# Predictions of a model fitted to DFT for possibly hypothetical materials (not simulated directly)

Compound & Functional & Remark & Threshold shift [V] \\
\hline
amorphous SiO$_2$/HfO$_2$ interface modified by an oxide layer of 75 at.% Dy and 25 at.% Ti on a cation basis & ML-DFT (r2SCAN) & a learned potential made the glass; this method failed a lab check; the HfO2 is largely crystalline & -0.279 \\
amorphous SiO$_2$/HfO$_2$ interface modified by an oxide layer of 75 at.% Bi and 25 at.% Pm on a cation basis & ML-DFT (r2SCAN) & a learned potential made the glass; this method failed a lab check; the HfO2 is largely crystalline & -0.682 \\
amorphous SiO$_2$/HfO$_2$ interface modified by an oxide layer of 75 at.% Po and 25 at.% Mo on a cation basis & ML-DFT (r2SCAN) & a learned potential made the glass; this method failed a lab check; the HfO2 is largely crystalline & -0.862 \\
amorphous SiO$_2$/HfO$_2$ interface modified by an oxide layer of 75 at.% Eu and 25 at.% Ga on a cation basis & ML-DFT (r2SCAN) & a learned potential made the glass; this method failed a lab check; the HfO2 is largely crystalline & -0.326 \\
amorphous SiO$_2$/HfO$_2$ interface modified by an oxide layer of 75 at.% La and 25 at.% Tc on a cation basis & ML-DFT (r2SCAN) & a learned potential made the glass; this method failed a lab check; the HfO2 is largely crystalline & -0.533 \\
amorphous SiO$_2$/HfO$_2$ interface modified by an oxide layer of 75 at.% Ce and 25 at.% Zr on a cation basis & ML-DFT (r2SCAN) & a learned potential made the glass; this method failed a lab check; the HfO2 is largely crystalline & -0.440 \\
amorphous SiO$_2$/HfO$_2$ interface modified by an oxide layer of 75 at.% Be and 25 at.% W on a cation basis & ML-DFT (r2SCAN) & a learned potential made the glass; this method failed a lab check; the HfO2 is largely crystalline & 0.095 \\
amorphous SiO$_2$/HfO$_2$ interface modified by an oxide layer of 75 at.% Dy and 25 at.% In on a cation basis & ML-DFT (r2SCAN) & a learned potential made the glass; this method failed a lab check; the HfO2 is largely crystalline & -0.316 \\